Estimated by a model fitted to DFT

When Mg₂Ge(110) on a Ga₂Se₃(010) substrate is calculated with surrogate r²SCAN+rVV10, the work of separation is 0.96 J/m².